Approximate values from a learned model for known or invented materials

When As₆Cu₃S₄Tl₂V₈ (I4̄m2) is calculated with ML-r²SCAN, the modulus of rigidity is 28 GPa. We ran an ML model of the study of adsorption in HSE06+D4 (starting from r2SCAN's structures) on the (10-10) surface of HgMnO3 (R-3c) and found that its ΔE_ads(H₂O) at the HSE06-D4 level is -0.9 eV.